Approximate values from a learned model for possibly hypothetical materials.

Ge2SeTe (Pmc2_1), neutral Va(Te) defect, μ_Te at the Te-rich limit
functional: ML-r2SCAN+rVV10
formation energy: 1.75 eV

TiZrO4 (Cm), Va(Zr) defect
functional: ML-r2SCAN with HSE06 band edges
remark: further charges may be stable
transition level above valence band (+1/0): 1.24 eV

ScGaO3 (C2/c)
functional: ML-r²SCAN
hole mass: 2.67 m_e

KMgInP2 (C2/m)
functional: an ML model of an optimally tuned hybrid with spin-orbit coupling
estimated band gap: 2.15 eV

HgZn2Te3 (Imm2)
functional: ML-r2SCAN+rVV10
estimated band gap: 0.93 eV

AlS (aluminum monosulfide) (P-3m1), Mg(Al) defect, defect formation energy minimized over growth conditions
functional: ML-r2SCAN+rVV10 with HSE06 band edges
remark: further charges may be stable
formation energy with Fermi level in mid gap: 1.12 eV

glassy Ge35S25Se34Si6
functional: ML-r2SCAN+rVV10
remark: a learned potential made the glass
density: 3.84 g/cm³

TmCrGe (I4/mmm)
functional: ML-r²SCAN
formation energy: -0.65 eV per atom

Ti2As2Po (I4/mmm)
functional: ML-r²SCAN
bulk modulus: 73 GPa

Lu4Ag3Si3I (P-6m2)
functional: ML-r²SCAN
shear modulus: 40.2 GPa

rhombohedral nickel(II) sulfide (10-11)/hexagonal CaIn2P2(0001) interface
functional: ML-r2SCAN+rVV10
remark: this method failed a lab check
work of separation: 1.68 J/m²

indium phosphide/B0.6Nb0.4O1.9 interface
functional: ML-r2SCAN with hybrid band edges
remark: a learned potential made the glass; this method failed a lab check
electron barrier: 1.77 eV

H8N2Se (I4_1md), H(i) defect, defect formation energy minimized over growth conditions
functional: ML-r2SCAN with HSE06 band edges
remark: further charges may be stable
formation energy with Fermi level in mid gap: 1.31 eV

Cr7Ir3 (C2/m)
functional: ML-r2SCAN, quasi-harmonic to first order
mean linear thermal expansion at 300 K by r2SCAN: 9.4 10⁻⁶/K

zinc-blende zinc telluride (110) with a hexagonal tungsten carbide (10-10) overlayer
functional: ML-r2SCAN+rVV10 with HSE06 band edges
remark: this method failed a lab check
electron barrier: 0.92 eV

WPdP2 (P6_3/mmc)
functional: ML-r²SCAN
remark: without LO-TO splitting
highest zone-center phonon: 425 cm⁻¹

TaFe2C (I4/mmm), (110) slab
functional: ML-r²SCAN
surface energy: 2.22 J/m²

Mn2AsPO7 (Cm)
functional: ML-r2SCAN+U
electron effective mass: 0.48 electron masses

Mg5Zn6Co10O21 (Ima2), Va(Mg) defect, defect formation energy minimized over growth conditions
functional: ML-r2SCAN with HSE06 band edges
remark: further charges may be stable
formation energy with Fermi level in mid gap: 1.30 eV

Pr16Mg21CuNi7Ag3 (P-3m1)
functional: ML-r²SCAN
shear modulus: 22.1 GPa

glassy B2O3-SiO2-HfO2 (39.9 mol% B2O3 and 9.8 mol% HfO2, balance SiO2)
functional: ML-r2SCAN with HSE06's shift
remark: a learned potential made the glass; this method failed a lab check
estimated Tauc gap: 7.02 eV

InAs (indium arsenide) (F-43m), interstitial indium (In(i)) diffusion, ion charge: 3, path: the easiest
functional: ML-r2SCAN+rVV10 on a learned potential's paths
migration barrier: 0.74 eV

Ca3GeO4Br2 (P-1)
functional: ML-r²SCAN
electronic permittivity: 3.18

ZrTiC2 (P-1)
functional: ML-PBEsol
phonon-limited resistivity at 300 K: 17.7 μΩ cm